Within ML-DFT (r2SCAN), YIrPtGe₂ [P4/nmm] is found to have a Debye temperature of 271 K.